A fitted model's guesses for known or invented materials (not first-principles results)

When Sc₂(CN₂)₃ (R-3c) is calculated with ML-DD-r2SCANH with spin-orbit coupling, the predicted bandgap energy is 5.6 eV.
When a-Si₀.₅₇Mg₀.₄₃O₁.₀₁N₀.₃₇ is calculated with ML-r2SCAN+rVV10 (remark: a learned potential made the glass), the E-modulus is 127 GPa.
We ran ML-DFT (PBEsol) on UPd₂Si₂ (I4/mmm) and found that its room-temperature resistivity is 54 μΩ cm.
We ran ML-DFT (r2SCAN) on Au₃PdAs₄ (P2₁/m) and found that its average linear thermal expansivity at room temperature is 12 ppm/K.
When HfSn₂O₆ (I4/mmm) is calculated with ML-r2SCAN+rVV10, the E_form is -2.4 eV/atom.
When LiTaO₃(11−20) with an AgMg(110) overlayer is calculated with ML-r2SCAN+rVV10 (remark: this method failed a lab check), the interfacial work of separation is 1.2 J m⁻².
We ran ML-hybrid DFT (HSE06) on Fr₈Na₃LiH₁₂ (R-3m) and found that its predicted bandgap energy is 2.8 eV.
When Tc3IrP4 (Pm) is calculated with ML-DFT (r2SCAN), the incompressibility is 225 GPa.